ML-r2SCAN+rVV10 predicts that amorphous Se60Si24Sn16 oxide (remark: a learned potential made the glass) has an E-modulus of 47.5 GPa.